Learned estimates of DFT results for known or invented materials (not first-principles results):

Crystal  Symmetry  Functional  Result
monoclinic Sr₁₀Mg₅Ti₂Mo₃O₃₀  C2/m, monoclinic  ML-r²SCAN shifted to the HSE06 gap  absorption threshold for vertical transitions at α = 10 μm⁻¹ 2.87 eV
orthorhombic BaCaMgO₃  Cmc2₁, orthorhombic  ML-DFT-r2SCAN  vibrational Helmholtz energy A_vib at 600 K -78 meV atom⁻¹
trigonal BaSrSnS₃  P3m1, trigonal  ML-DFT-HSE06  estimated electronic band gap E_g with SOC included 2.11 eV
tetragonal CoPdCu  P4/nmm, tetragonal  ML-DFT-r2SCAN  reflectivity (633 nm) 68.3 %
tetragonal CaLa₂SiN  P4/mmm, tetragonal  ML-r²SCAN+rVV10  product of resistivity and mean free path 22.1 ×10⁻¹⁶ Ω m²
rhombohedral Mn₂Fe₅O₂N₆  R3m, rhombohedral  ML-DFT-r2SCAN  density of states at the Fermi energy 0.308 per eV per atom
monoclinic NpTaO₆  C2/m, monoclinic  ML-r²SCAN shifted to the HSE06 gap  ideal solar cell efficiency for a 0.5 μm thick absorber with direct absorption only 4.1 %
MgTaCo2  Fmmm  ML-DFT-r2SCAN  interband ε_2 at 1 eV 20.0